Estimated by a model fitted to DFT

compound  symmetry  case  method  result
bulk 2H-WS2  -  Cl on S's site next to interstitial Li  estimated HSE06  Fermi-level-dependent binding energy at the valence band's top -0.5 eV
α-Al2O3  -  nearest-neighbour pair of Se occupying one O site and the Y_Al substitutional defect  ML-predicted HSE06  neutral binding energy 0.16 eV
2H-WSe2  -  one Ca atom in place of a host W atom in the first coordination shell of substitutional Mo on the W site  ML-HSE06  neutral binding energy 0.1 eV
InGaZnO4  P2/m  Nb at a Zn site paired with Se on the O site, an ordered alloy  estimated HSE06  complex binding energy, Nb_Zn(+1) + Se_O(0) → Nb_Zn–Se_O(+1) 0.14 eV
wurtzite ZnO  -  Fe_Zn-Sc_Zn pair  ML-estimated HSE06  binding energy (positive if they attract) (Fe_Zn(+1) + Sc_Zn(+1) → Fe_Zn–Sc_Zn(+2)) -0.38 eV
wurtzite BeO  -  phosphorus at an oxygen site next to silicon substituting for beryllium  surrogate HSE06  binding energy (positive if they attract) (P_O(+2) + Si_Be(+2) → P_O–Si_Be(+4)) -1.55 eV
hafnon, HfSiO4  -  nearest-neighbour configuration of the P_Hf substitutional defect and the Al-on-Si substitution  ML-HSE06  pair binding energy for a Fermi level at the valence band's top 0.56 eV
α-quartz GeO2  -  F on the O sublattice immediately neighbouring Zn occupying one Ge site  ML-HSE06  binding energy of the 0 complex 2.1 eV
zinc-blende GaSb  -  interstitial Ni beside interstitial Cr  ML-predicted HSE06  binding energy at E_F = the valence band's top 0.16 eV
HfZrO4  Pc  beryllium atom occupying a zirconium site paired with a fluorine atom occupying an oxygen site, an ordered alloy  ML-HSE06  stabilization energy of the pair in Be_Zr(-2) + F_O(-1) → Be_Zr–F_O(-3) 0.53 eV
Si2N2O  Cmc21  nearest-neighbour configuration of substitutional Ti on the Si site and a single Cr interstitial  ML-HSE06  binding energy (positive if they attract) (between neutral defects) 1.18 eV
wurtzite AlN  -  complex of the Al vacancy and a vacancy on the Al site  ML-predicted HSE06  energy gain upon v_Al(+1) + v_Al(+1) → v_Al–v_Al(+2) 0.52 eV
cubic BAs  F-43m  1NN complex of Hf occupying one B site with P occupying one As site  ML-predicted HSE06  pair binding energy (Hf_B(+1) + P_As(0) → Hf_B–P_As(+1)) 0.26 eV
hexagonal La2O3  -  Lu on the La sublattice paired with substitutional Lu on the La site at nearest-neighbour distance  ML-predicted HSE06  energy released by the reaction Lu_La(0) + Lu_La(+1) → Lu_La–Lu_La(+1) 0.19 eV
diamond cubic Si  Fd-3m  nearest-neighbour pair of the Ag-on-Si substitution and a single Cu interstitial  surrogate HSE06  stabilization energy of the pair in Ag_Si(-1) + Cu_i(+1) → Ag_Si–Cu_i(0) 0.99 eV
3C-SiC  -  Ag on C's site next to Bi on C's site  ML-HSE06  binding energy of the complex formed via Ag_C(-1) + Bi_C(+1) → Ag_C–Bi_C(0) 1.09 eV
wurtzite GaN  -  complex of an Al atom occupying a Ga site and a K_Ga substitution  ML-predicted HSE06  charge-neutral pair binding energy 0.24 eV
B1 MgO  -  nearest-neighbour pair of one H atom in an interstitial position and the H interstitial  ML-predicted HSE06  neutral-state association energy 3.43 eV
bixbyite In2O3  -  complex of a missing O atom and a Li interstitial  ML-predicted HSE06  binding energy (attraction positive) for v_O(+1) + Li_i(+1) + e⁻ → v_O–Li_i(+1) -0.02 eV
bixbyite Sc2O3  -  B substituting for Sc paired with Ti at a Sc site  surrogate HSE06  binding energy (positive if they attract) (B_Sc(-2) + Ti_Sc(-1) → B_Sc–Ti_Sc(-3)) 0.2 eV
monoclinic ZrO2  -  complex of iron replacing a zirconium atom and substitutional zinc on the zirconium sublattice  ML-estimated HSE06  binding energy (positive if they attract) (Fe_Zr(+1) + Zn_Zr(0) → Fe_Zr–Zn_Zr(+1)) 0.5 eV
cubic Y2O3  -  Zn on Y's site next to interstitial Cu  surrogate HSE06  charge-neutral pair binding energy 4.92 eV
CuAu-I ordered InGaAs2  P-4m2  Li_In-V_Ga complex, an ordered alloy  estimated HSE06  binding energy in the neutral charge state 0.92 eV
m-HfO2  -  1NN complex of the F_O substitutional defect with the C_Hf substitutional defect  ML-estimated HSE06  binding energy for E_F pinned at the host's own trapped hole's level 0.16 eV